At the ML-r2SCAN+rVV10 with HSE06 band edges level, Sc2S3(001) with a TaB2(10-11) overlayer (remark: this method failed a lab check) shows an n-SBH of 0.24 eV.
According to ML-DFT-r2SCAN, Mn3SnGe2 (P6/mmm) has a ΔEf of -0.07 eV atom⁻¹.
At the ML-DFT-r2SCAN level, N3 W1 Y1 (P21/m) shows an effective mass of a hole (m*h) of 1.12 m0.
At the ML-DFT-r2SCAN level, a-La16.1Si12.7Sc8.6O62.5 (remark: a learned potential made the glass) shows a formation energy per atom (ΔEf) of -3.47 eV atom⁻¹.